ML estimates for real and hypothetical materials.

Compound	Symmetry	Functional	High-frequency dielectric constant
La2Nd10Ag15Bi3O30	No. 2	ML-r2SCAN	5.10
C7H5CaNO5	No. 14	ML-r2SCAN	2.85